Crystal & Functional & Remark & Conduction-edge offset (insulator relative to the semiconductor) [eV] \\
\hline
Si0.8Y0.2O1.63N0.18 deposited on single-layer WS2 & ML-r²SCAN with hybrid band edges & a learned potential made the glass; this method failed a lab check & 2.37 \\
amorphous Zn0.8Si0.2O1.2 on Ge & ML-r²SCAN with hybrid band edges & a learned potential made the glass; this method failed a lab check & 0.88 \\
HfTiO4 deposited on single-layer MoTe2 & ML-r²SCAN with hybrid band edges & a learned potential made the glass; this method failed a lab check & 0.57 \\
Ge0.9Y0.1O1.42N0.35 deposited on GaN & ML-r²SCAN with hybrid band edges & a learned potential made the glass; this method failed a lab check & 0.79 \\
La0.9Sc0.1O1.09N0.27 deposited on Ge & ML-r²SCAN with hybrid band edges & a learned potential made the glass; this method failed a lab check & 1.80 \\
amorphous Sc0.7Ti0.3O1.65 on Ge & ML-r²SCAN with hybrid band edges & a learned potential made the glass; this method failed a lab check & 2.00 \\
Y0.6Si0.4O1.24N0.31 deposited on single-layer MoSe2 & ML-r²SCAN with hybrid band edges & a learned potential made the glass; this method failed a lab check & 2.60 \\
Hf0.9Al0.1O1.95 deposited on GaAs & ML-r²SCAN with hybrid band edges & a learned potential made the glass; this method failed a lab check & 2.13 \\
Ge0.7Ga0.3O1.15 deposited on Ge & ML-r²SCAN with hybrid band edges & a learned potential made the glass; this method failed a lab check & 1.02 \\
B0.7Dy0.3O1.5 deposited on single-layer MoS2 & ML-r²SCAN with hybrid band edges & a learned potential made the glass; this method failed a lab check; 4f levels left out & 3.23 \\
Si0.5Y0.5O1.5N0.17 deposited on Ga2AsP & ML-r²SCAN with hybrid band edges & a learned potential made the glass; this method failed a lab check & 2.23 \\
amorphous Ga0.9Sr0.1O1.45 on GaN & ML-r²SCAN with hybrid band edges & a learned potential made the glass; this method failed a lab check & 0.58 \\
amorphous Be0.6Tb0.4O1.2 on 4H-SiC & ML-r²SCAN with hybrid band edges & a learned potential made the glass; this method failed a lab check; 4f levels left out & 0.94 \\
P0.6Al0.4O2.1 deposited on 4H-SiC & ML-r²SCAN with hybrid band edges & a learned potential made the glass; this method failed a lab check & 3.37 \\
La0.7Ti0.3OP0.43 deposited on GaN & ML-r²SCAN with hybrid band edges & a learned potential made the glass; this method failed a lab check & 1.09 \\
ScO0.91N0.39 deposited on GaN & ML-r²SCAN with hybrid band edges & a learned potential made the glass; this method failed a lab check & 1.03 \\